Rough figures, taken from calculations and perturbed at random

approximate DFT-HSE06 gives a strontium–carbon defect pair (Sr_Hf–C_O) in HfO2 (Pca2_1) (remark: C_O–Sr_Hf(+5) has rearranged away from the named sites; C_O–Sr_Hf(+5) may not be converged; C_O–Sr_Hf(+4) has rearranged away from the named sites; C_O–Sr_Hf(+4) may not be converged) a (5+/4+) transition level above the valence band of 0.02 eV.